{"formula": "TlNb3O9", "sg": "P21/m", "xc": "ML-r2SCAN", "mean lattice thermal conductivity with one isotope of each element at 300 K by the Boltzmann equation in r2SCAN [W/(m K)]": 2.1}
{"formula": "Tb2InMo2Br2O9", "sg": "Pmc21, no. 26", "case": "300 K", "xc": "ML-r2SCAN", "isotopically pure lattice thermal conductivity [W/(m K)]": 2.0}
{"formula": "NaLaOTe", "sg": "P4/nmm, no. 129", "case": "300 K", "xc": "ML-r²SCAN+U", "isotopically pure lattice thermal conductivity [W/(m K)]": 4}
{"formula": "BaSrSeS", "sg": "R3m, no. 160", "case": "temperature: 300", "xc": "ML-r²SCAN+rVV10", "mean lattice thermal conductivity with one isotope of each element at 300 K by the Boltzmann equation in r2SCAN [W/(m K)]": 6}
{"formula": "Ca4HoO(BO3)3", "sg": "Cm, no. 8", "case": "300 K", "xc": "ML-r2SCAN", "isotopically pure lattice thermal conductivity [W/(m K)]": 1.5}
{"formula": "K5Ho4Si4O16F", "sg": "I-4, no. 82", "case": "300 K", "xc": "ML-r2SCAN", "isotopically pure lattice thermal conductivity [W/(m K)]": 2.6}
{"formula": "Ca2(SeN2)F2", "sg": "P-3m1", "case": "at 300 K", "xc": "ML-r2SCAN", "isotopically pure lattice thermal conductivity [W/(m K)]": 6}
{"formula": "Na2FeF5", "sg": "C2/c, no. 15", "case": "300 K", "xc": "ML-r²SCAN+U", "isotopically pure lattice thermal conductivity [W/(m K)]": 1.4}
{"formula": "NH5FeP3O10", "sg": "C2/c, no. 15", "case": "300 K", "xc": "ML-r²SCAN+U", "isotopically pure lattice thermal conductivity [W/(m K)]": 2.4}
{"formula": "CaZr9Cd6GeO27", "sg": "P42/mnm, no. 136", "case": "300 K", "xc": "ML-r2SCAN", "isotopically pure lattice thermal conductivity [W/(m K)]": 3.1}
{"formula": "Mg2CdTe3", "sg": "Cc, no. 9", "xc": "ML-r2SCAN", "mean lattice thermal conductivity with one isotope of each element at 300 K by the Boltzmann equation in r2SCAN [W/(m K)]": 5}
{"formula": "Ge2S", "sg": "P43212, no. 96", "xc": "ML-r2SCAN", "mean lattice thermal conductivity with one isotope of each element at 300 K by the Boltzmann equation in r2SCAN [W/(m K)]": 5}